Machine-learning estimates, not calculations

We ran ML-estimated HSE06 on the Y<sub>Zn</sub>–Va<sub>O</sub> center in wurtzite zinc(II) oxide (remark: shallow levels aren't counted) and found that its (+1/+3) transition level above the valence band is 1.13 eV.
When the Be<sub>C</sub>–Bi<sub>C</sub> center in 3C-silicon carbide is calculated with ML-predicted HSE06, the E<sub>bind</sub> (E<sub>F</sub> at the VBM, energy released on pairing) is 1.07 eV.
When a vacancy of Si next to interstitial Mn in diamond cubic Si (Fd-3m) is calculated with surrogate HSE06 (remark: shallow levels aren't counted), the (-1/0) acceptor level above the valence band is 0.89 eV.
We ran surrogate HSE06 on the Al<sub>Ga</sub>–Mo<sub>Ga</sub> center in β-gallia (C2/m) (remark: shallow levels aren't counted) and found that its (+1/+2) double donor level above the valence band is 2.04 eV.
We ran estimated HSE06 on Al on Ti's site next to Ga on Sr's site in tetragonal SrTiO3 (I4/mcm) and found that its E<sub>bind</sub> (E<sub>F</sub> at the CBM, energy released on pairing) is -0.02 eV.
When the C<sub>P</sub>–K<sub>In</sub> center in zinc blende indium(III) phosphide is calculated with ML-predicted HSE06, the E<sub>bind</sub> (C<sub>P</sub><sup>-1</sup> + K<sub>In</sub><sup>-2</sup> ⇌ (C<sub>P</sub>-K<sub>In</sub>)<sup>-3</sup>, energy released on pairing) is -0.53 eV.
We ran ML-predicted HSE06 on a pair made of Nb on the Al site and the vanadium interstitial in alpha-aluminium oxide (remark: shallow levels aren't counted) and found that its (+1/+2) double donor level below the conduction band is 3.85 eV.
When B on Ge's site next to Pd on Ge's site in diamond-cubic Ge (Fd-3m) is calculated with ML-estimated HSE06, the E<sub>bind</sub> (B<sub>Ge</sub><sup>-1</sup> + Pd<sub>Ge</sub><sup>-1</sup> ⇌ (B<sub>Ge</sub>-Pd<sub>Ge</sub>)<sup>-2</sup>, energy released on pairing) is -0.31 eV.
When the S<sub>N</sub>–Va<sub>O</sub> center in sinoite (disilicon dinitride oxide) is calculated with ML-HSE06, the E<sub>bind</sub> (S<sub>N</sub><sup>-1</sup> + Va<sub>O</sub><sup>-1</sup> ⇌ (S<sub>N</sub>-Va<sub>O</sub>)<sup>-2</sup>, energy released on pairing) is 0.42 eV.
We ran surrogate HSE06 on Cd on Ga's site next to interstitial C in zinc-blende GaAs (F-43m) (remark: shallow levels aren't counted) and found that its (-1/0) acceptor level below the conduction band is 0.73 eV.
When the Mn<sub>Al</sub>–Si<sub>Al</sub> center in zinc blende aluminum arsenide (F-43m) is calculated with ML-estimated HSE06 (remark: shallow levels aren't counted), the (0/+1) donor level above the valence band is 0.57 eV.
We ran estimated HSE06 on As on Y's site next to Cl on O's site in cubic Y2O3 (Ia-3) (remark: shallow levels aren't counted) and found that its (-3/-1) transition level above the valence band is 4.9 eV.
When the Te<sub>O</sub>–Te<sub>O</sub> center in monoclinic zirconium oxide (P2<sub>1</sub>/c) is calculated with ML-HSE06, the E<sub>bind</sub> (E<sub>F</sub> at the CBM, energy released on pairing) is 1.01 eV.
We ran surrogate HSE06 on C on Ga's site next to Ta on Ga's site in zinc-blende GaSb (F-43m) and found that its E<sub>bind</sub> (C<sub>Ga</sub><sup>+1</sup> + Ta<sub>Ga</sub><sup>0</sup> ⇌ (C<sub>Ga</sub>-Ta<sub>Ga</sub>)<sup>+1</sup>, energy released on pairing) is 0.16 eV.
When Fe on Si's site next to interstitial Li in α-quartz SiO2 (P3221) is calculated with estimated HSE06 (remark: shallow levels aren't counted), the (0/+1) donor level above the valence band is 1.05 eV.
When S on C's site next to interstitial Co in C (Fd-3m) is calculated with estimated HSE06 (remark: shallow levels aren't counted), the (-1/0) acceptor level above the valence band is 4.39 eV.
When the Li<sub>In</sub>–Y<sub>Ga</sub> center in IGZO (P2/m) (compositionally ordered alloy) is calculated with ML-estimated HSE06, the E<sub>bind</sub> (Li<sub>In</sub><sup>-1</sup> + Y<sub>Ga</sub><sup>0</sup> ⇌ (Li<sub>In</sub>-Y<sub>Ga</sub>)<sup>-1</sup>, energy released on pairing) is 0.34 eV.
When P on B's site next to Si on B's site in h-BN (P63/mmc) is calculated with ML-HSE06, the E<sub>bind</sub> (neutral defects, energy released on pairing) is 0.68 eV.
When the Li<sub>In</sub>–Zn<sub>In</sub> center in bixbyite indium sesquioxide (Ia-3) is calculated with ML-estimated HSE06, the E<sub>bind</sub> (Li<sub>In</sub><sup>-1</sup> + Zn<sub>In</sub><sup>-1</sup> ⇌ (Li<sub>In</sub>-Zn<sub>In</sub>)<sup>-2</sup>, energy released on pairing) is 0.1 eV.
We ran ML-r²SCAN on interstitial Mo diffusion in zinc blende gallium(III) phosphide (q = +2) and found that its migration barrier is 1.31 eV.
When the S<sub>N</sub>–Va<sub>Ga</sub> center in wurtzite gallium(III) nitride (P6<sub>3</sub>mc) is calculated with ML-HSE06, the E<sub>bind</sub> (S<sub>N</sub><sup>+1</sup> + Va<sub>Ga</sub><sup>-2</sup> ⇌ (S<sub>N</sub>-Va<sub>Ga</sub>)<sup>-1</sup>, energy released on pairing) is 2.58 eV.
We ran ML-HSE06 on the Ni<sub>Si</sub>–Zn<sub>Si</sub> center in zirconium orthosilicate (I4<sub>1</sub>/amd) (remark: shallow levels aren't counted) and found that its (+1/+2) double donor level above the valence band is 0.19 eV.
When the Sn<sub>Al</sub>–Ti<sub>Al</sub> center in wurtzite aluminum nitride (P6<sub>3</sub>mc) is calculated with ML-predicted HSE06, the E<sub>bind</sub> (Sn<sub>Al</sub><sup>+1</sup> + Ti<sub>Al</sub><sup>0</sup> ⇌ (Sn<sub>Al</sub>-Ti<sub>Al</sub>)<sup>+1</sup>, energy released on pairing) is 0.1 eV.
We ran ML-HSE06 on the B<sub>Mg</sub>–Ni<sub>i</sub> center in magnesia (Fm-3m) and found that its E<sub>bind</sub> (B<sub>Mg</sub><sup>-2</sup> + Ni<sub>i</sub><sup>0</sup> ⇌ (B<sub>Mg</sub>-Ni<sub>i</sub>)<sup>-2</sup>, energy released on pairing) is 2.22 eV.